{"formula": "Zn₂GeS₄", "sg": "P2₁/m", "xc": "ML-HSE06", "estimated band gap [eV]": 3.01}
{"formula": "Zr₃CrRe₅(021) surface", "sg": "Cmcm", "xc": "ML-r2SCAN", "surface energy [J/m²]": 3.00}